Machine-learning estimates, not calculations

{"formula": "RuO2 (100) [P4_2/mnm] on GdScO3 (100) [Pnma]", "xc": "estimated r2SCAN+rVV10", "remark": "this method failed a lab check: work of separation", "work per unit area to separate the interface into two free surfaces [J m⁻²]": 2.35}
{"formula": "Os(0001) on MgB-ended MgB2(10−14) (aluminium diboride structure)", "xc": "estimated r2SCAN+rVV10", "remark": "this method has passed no lab check, and failed one on pairs that react", "reversible work per unit area to separate the interface into two free surfaces [J m⁻²]": 3.43}
{"formula": "TaNi2 (110) [I4/mmm] on MgAu (111) [Pm-3m]", "xc": "estimated r2SCAN+rVV10", "work per unit area to separate the interface into two free surfaces [J m⁻²]": 2.94}
{"formula": "Mo2B (101) [I4/mcm] on MoB (001) [I4_1/amd]", "xc": "estimated r2SCAN+rVV10", "work per unit area to separate the interface into two free surfaces [J m⁻²]": 4.97}